- amorphous copper-carbon-hydrogen (21 at.% Cu, 68 at.% C and 11 at.% H, mass density 3.149 g cm⁻³): ML-r²SCAN+rVV10 (remark: a learned potential made the glass) elastic modulus (E) 491 GPa
- F4NaSc (P21212, no. 18): ML-DFT (r2SCAN) effective mass of holes 15.5 m_e
- O6Sr2TaYb (P21/c, no. 14): ML-hybrid DFT (HSE06) estimated band gap Eg 4.93 eV
- Ge7Sc12Se9Te2 (Fm-3m, no. 225): ML-DFT (r2SCAN) electron-phonon resistivity at 300 K 42.5 μΩ-cm
- P-3m1 Ta2C(01-11) on Ia-3 Lu2O3(110): ML-r²SCAN+rVV10 with HSE06 band edges (remark: this method failed a lab check) electron injection barrier 1.58 eV
- MgO6SiW (P-31c, no. 163), 300 K: ML-DFT (r2SCAN) lattice thermal conductivity without isotope scattering 7.3 W m⁻¹ K⁻¹
- amorphous silicon-antimony-tellurium (12 at.% Si, 44 at.% Sb and 44 at.% Te): ML-r²SCAN+rVV10 (remark: a learned potential made the glass) formation energy E_f 0.06 eV/atom
- AgAlCs3F6Ga6Rb3 (Pc, no. 7): ML-r²SCAN and HSE06 clamped-ion dielectric permittivity ε(∞) 6.34
- (010) Ga3Sn2Te surface (Immm, no. 71): ML-r²SCAN+rVV10 vacuum work function 4.39 eV
- InAlAs2 (001)–TaB interface: ML-DFT (r2SCAN) interface energy per unit area 2.01 J/m²
- amorphous Hf45Zr40Si8W7 oxide: ML-r²SCAN with HSE06's shift (remark: a learned potential made the glass; this method failed a lab check) estimated Tauc gap 4.55 eV
- ordered Sc0.25In0.75N (Pmn21, no. 31): ML-DFT (r2SCAN) total (electronic + ionic) dielectric constant 12.3
- Hf (P6/mmm), dilute Ti solute: ML-DFT (r2SCAN) solution energy relative to the elemental solute 0.21 eV
- Sm3Mg2Ga (P4/mmm), (110) surface: ML-DFT (r2SCAN) vacuum work function 3.45 eV
- a-Si28.2B7.9Al5.4O23.4N35.2: ML-DFT (r2SCAN) (remark: a learned potential made the glass) static k value 6.71
- (110) BeMgN4Si2 surface (Pmn21, no. 31), from the bulk band edges: ML-hybrid DFT (HSE06) ionization energy 6.30 eV
- ordered Hf0.5Zr0.5Al6N6 (P-4m2, no. 115): ML-DFT (r2SCAN) electron-phonon resistivity at 300 K 28.9 μΩ-cm
- (101) BeMgS2 surface (I-42d, no. 122), from the bulk band edges: ML-hybrid DFT (HSE06) ionization energy 7.08 eV
- CaYMgTaO6 (Pc): ML-DFT (r2SCAN) compression modulus 160 GPa
- amorphous Si/Y-doped Al2O3 (17 cation % Si and 6 cation % Y): ML-r²SCAN+rVV10 (remark: a learned potential made the glass) density 3.17 g/cm³
- a-Ga-B-Al-P-O (cation ratio Ga:B:Al:P = 50:23:22:5): ML-r²SCAN+rVV10 (remark: a learned potential made the glass) density 3.89 g/cm³
- Au2Si2Th (I4/mmm, no. 139): ML-DFT (r2SCAN) compression modulus 137 GPa
- amorphous Hf63Si31Cu6 oxide: ML-r²SCAN+rVV10 (remark: a learned potential made the glass) density 6.97 g/cm³
- InKSb4 (Fdd2, no. 43): ML-DFT (r2SCAN) CBM effective mass 0.223 m_e
- GaP (100) (F-43m) covered by Rb2Se3 (010) (Cmc21): ML-r²SCAN+rVV10 with HSE06 band edges valence band offset (film relative to the substrate) -0.70 eV
- amorphous niobium-antimony-tellurium-selenium (27 at.% Nb, 33 at.% Sb, 37 at.% Te and 3 at.% Se): ML-r²SCAN+rVV10 (remark: a learned potential made the glass) elastic modulus (E) 39.0 GPa
- Ru3Al on amorphous SiO2: ML-DFT (r2SCAN) (remark: a learned potential made the glass) work of separation W_sep without relaxation 0.96 J/m²
- AlIn2MgO6 (P-1, no. 2): ML-r²SCAN+U (remark: without LO-TO splitting) maximum zone-center phonon frequency (no LO-TO splitting) 705 1/cm
- CaSc2TiO6 (R3): ML-DFT (r2SCAN) elastic shear modulus 76 GPa
- Bi2CLa6Ni (Fm-3m, no. 225): ML-r²SCAN+rVV10 elastic shear modulus 31.1 GPa
- AlAs1−xSbx (x = 0.1875)–AlxGa1−xSb (x = 0.375) heterointerface, (001) orientation, at the in-plane lattice constant of InAs: ML-HSE06 + spin-orbit coupling (remark: this method failed a lab check) valence band offset (first layer relative to the second layer) -0.56 eV
- Mo (100) (Im-3m) on a LaOF (101) (P4/nmm) substrate: ML-r²SCAN+rVV10 (remark: this method failed a lab check) interface separation energy 1.37 J/m²